Please note that all values here are machine-learned estimates of the indicated method's results, not actual calculations or measurements. Some random noise has been added.

According to ML-estimated DFT (r2SCAN), the work of separation (relaxed separated slabs minus the joined interface, per unit area, with the impurity on its preferred side) for the interface between Sn(100) and fluorite-type CoSi2(111) containing an amount of F equivalent to 0.83 ML (remark: not checked against measurements) equals 0.2 J/m2.
The ML-estimated DFT (r2SCAN) value of the dopant segregation energy (positive if the dopant prefers the semiconductor interior to every interface site) for interstitial Cu located at the Si(111)/Ti3Pt5 (relaxed from COD 1522192) boundary (remark: an idealized interface) is -1.6 eV.
Here the interstitial-to-cluster binding energy for a single GaV defect in elemental silicon with one Na atom in an interstitial position attached (remark: all defects neutral) is given by ML-estimated hybrid DFT (HSE06) as about 2.10 eV.
In the case of Cr(110) deposited over 2.7e14 P atoms per square centimetre on Ta-terminated TaN(0001) (tungsten carbide type) (remark: not checked against measurements), the work of adhesion (energy per area to part the interface into relaxed surfaces, leaving the impurity where the energy is lower) from ML-estimated DFT (r2SCAN) is 5.0 J/m2.
For interstitial C at the buried interface of Rh3Se8-covered Si(001) (remark: an idealized interface), we find the ML-estimated DFT (r2SCAN) segregation energy per dopant atom to be -1.7 eV.
For the binding energy Eb (neutral defects, positive means attraction) of interstitial Co next to interstitial N in rutile TiO2 (P42/mnm), ML-estimated hybrid DFT (HSE06) yields 3.7 eV.
Estimated association energy (neutral defects, energy cost of separating the pair) for a substitutional selenium impurity at the germanium site next to a substitutional zirconium impurity at the germanium site in zinc-blende SiGe (F$\bar{4}$3m, an ordered alloy) (ML-estimated hybrid DFT (HSE06)): 1.23 eV.
If ML-estimated r2SCAN+rVV10 is used for the In(101)/Hf-terminated orthorhombic perovskite-type SrHfO3(101) junction incorporating 1.36 ML of H (remark: this method failed a lab check: a work of adhesion's change between two substrates), the resulting work of separation is about 0.56 J/m2.
The ML-estimated hybrid DFT (HSE06) stepwise interstitial binding energy for diamond cubic Si (Fd-3m) containing a single F interstitial attached to a complex of one vacancy and two Se on adjoining lattice sites (remark: all defects neutral) is 3.1 eV.
